Rough figures, taken from calculations and perturbed at random.

Evaluating the (3+/2+) level relative to the valence band maximum for C on O's site next to In on Hf's site in monoclinic HfO2 (P21/c) (remark: the host may rearrange around C_O–In_Hf(+2)) with approximate PBE0 gives 3.4 eV.
For Hf_Al in θ-alumina (No. 12), the acceptor ionization energy (0/-) at the approximate HSE level of theory is about 6.0 eV.
With approximate r²SCAN, the metastable (-/2-) level relative to the valence band maximum for Nᵢ–Hᵢ in monoclinic hafnium oxide (remark: H_i–N_i(-2) can rearrange into a lower defect; the host may rearrange around H_i–N_i(-2); H_i–N_i can rearrange into a lower defect) is about 2.3 eV.
The table lists the approximate r²SCAN relative energy of the most stable configuration found at 5.36 Å separation (q = 0, closest pair set to zero) for N_O–F_O in rhombohedral lanthanum aluminate (No. 167) as about 0.24 eV.
The short answer is that the approximate r2SCAN+rVV10 with HSE06 band edges conduction-band edge of LaOCl above that of WS₂ for the LaOCl/WS₂ vdW heterojunction is 1.40 eV.
With the approximate r²SCAN functional, the energy of segregation to the interface from within Si₀.₂₅Ge₀.₇₅ for Al_Ge or Al_Si at the Ge/Si₀.₂₅Ge₀.₇₅(001) heterointerface (1.59×10¹⁴ per cm²) (remark: the alloy is an ordered stand-in) works out to about -0.1 eV.
The short answer is that the approximate r²SCAN band offset shift (Ge − Si) for tin occupying Ge or Si lattice sites at the interface of germanium on (001)-oriented silicon (0.84×10¹⁴ per cm²) is 0.01 eV.
Approximate HSE predicts the pair binding energy (neutral pair from neutral constituents, positive means attraction) for Hᵢ–Hf_Y in cubic yttrium oxide (No. 206) to be about 3.65 eV.
